Rough figures, taken from calculations and perturbed at random.

The binding energy for Fermi level at the conduction band minimum (energy released on pairing) obtained with approximate HSE06 for a vacancy–vacancy defect pair (v$_\text{O}$–v$_\text{O}$) in sinoite (Si$_2$N$_2$O) is -0.3 eV.
The entry for Cu diffusing interstitially in CdTe (F$\bar{4}$3m, No. 216, zinc-blende, +1 charge state) records the approximate r2SCAN three-dimensional migration energy as 1.00 eV.
For the Sn_Si defect coordinated to 3 Ti and 3 Si at site 1 in plane 1 of Si/a-Ti$_{0.50}$Si$_{0.50}$ junction sample 11, we find the approximate HSE06 (Ansatz, unrelaxed, spin orbit: False) segregation energy ΔE$_{seg}$ vs. bulk to be -0.3 eV.
Approximate HSE06 puts the energy change on moving the impurity from bulk silicon to the interface for S substituting for Ge or Si at the Ge/Si(001) heterointerface (1.69×10¹⁴ per cm²) at 0.03 eV.
Entry for Mg diffusing interstitially in GaSb (F$\bar{4}$3m, No. 216, zinc-blende, +2 charge state): approximate HSE06 three-dimensional migration energy = 0.6 eV.
The short answer is that the approximate r2SCAN E(d = 3.62 Å) − E(nearest pair) for q = 0 (lowest found) for a N–P defect pair (N$_\text{O}$–P$_\text{Si}$) in quartz (SiO$_2$) (P3$_2$21, No. 154) is about 1.7 eV.
[approximate r2SCAN+rVV10 with HSE06 band edges] The conduction band discontinuity ΔE$_c$ (positive if higher in BaTiO$_3$) for Amm2 BaTiO3(010) on Cmcm Al2TiO5(010) is about -0.83 eV.
The table lists the approximate HSE06 (0/-) defect level below the bottom of the conduction band for substitutional Si on the Hf site (Si$_\text{Hf}$) in ordered Hf$_{0.5}$Zr$_{0.5}$O$_2$ (Pc, No. 7, an ordered alloy) as 1.04 eV.
